Source of all values: a machine-learned model estimating the named method's output, not calculations or measurements. Some random noise has been added.

Here the binding energy (positive if they attract) (between neutral defects) for a lithium–zinc defect pair (Li_Zr–Zn_Si) in zircon (O₄SiZr) is given by surrogate hybrid DFT (HSE06) as about -0.5 eV.
With surrogate DFT (r2SCAN), the relaxed adhesion energy (work per area to split the interface, minimized over which surface keeps the impurity) for the Al(111)/TiSi-ended Ti5Si3(0001) junction incorporating 1.0e15 atoms/cm² of B (remark: not checked against measurements) is 2.01 J/m2.
The surrogate DFT (r2SCAN) prediction for the best-site segregation energy of Ru at an interstitial site where VCoSi meets SiGe(110) (remark: an idealized interface) is -2.3 eV.
In surrogate DFT (r2SCAN), the segregation energy (best interface site versus semiconductor bulk, negative values favour pile-up) associated with an extra Ru atom between lattice sites at the junction of CuAl2 and Ge(110) (remark: an idealized interface) is -4.2 eV.
For reference, the surrogate DFT (r2SCAN) relaxed interfacial work of separation for Pd2Si(11-21) coated with Sn(100), with Cl impurities at 1.0e15 cm⁻² at the boundary (remark: not checked against measurements) is 0.4 J/m2.
Entry for the TaB/Si(110) heterointerface hosting In occupying one Si site (remark: an idealized interface): surrogate DFT (r2SCAN) dopant segregation energy = -1.91 eV.
The predicted segregation energy (energy change on moving the dopant from inside the semiconductor to its most stable interface site) for the TiCu2Al/Si(110) heterointerface hosting one Au atom in an interstitial position (remark: an idealized interface), using surrogate DFT (r2SCAN), is about -3.05 eV.
Note on La2SiO5(-101) covered first with Ti at a coverage of 0.65 ML and then with Ag(111) (remark: this method failed a lab check: a work of adhesion's change between two substrates): relaxed separation energy per unit area with surrogate r2SCAN+rVV10 is about 1.7 J/m2.
Within the surrogate DFT (r2SCAN) approximation, the relaxed separation energy per unit area for the Ir(001)-on-Nb2C(01-11) interface carrying a sheet density of 2.3e14 Cr atoms per cm² (remark: not checked against measurements) takes the value 4.4 J/m2.
The short answer is that the surrogate hybrid DFT (HSE06) association energy for neutral pair from neutral constituents (energy cost of separating the pair) for Si-site Br adjacent to O at an interstitial site in zinc-blende Si0.5Ge0.5 (an ordered alloy) is 1.0 eV.
